Machine-learning estimates, not calculations

compound; method; remark; work per unit area to separate the interface into two free surfaces [J m-2]
cubic TiCoSb(110)/orthorhombic LaOS(111) interface; ML-predicted r2SCAN+rVV10; -; 1.72
P4/mcc TaTe4(100) on P42/mnm GeO2(110); ML-predicted r2SCAN+rVV10; this method failed a lab check: work of separation; 0.47